Machine-learning estimates, not calculations

surrogate r2SCAN+rVV10 gives I4/mcm Ir3Si(001) grown on P-3m1 Ag2F(10-10) an ideal work of separation of 2.07 J/m^2.